Estimated by a model fitted to DFT

According to ML-r2SCAN+rVV10, a cubic YPt2(111)/tetragonal Pt3Ge(101) stack has a work per unit area to separate the interface into two free surfaces of 4.2 J m⁻².
At the ML-r2SCAN+rVV10 level, a tetragonal MnAl(001)/cubic SrMg(100) stack shows a work per unit area to separate the interface into two free surfaces of 2.2 J m⁻².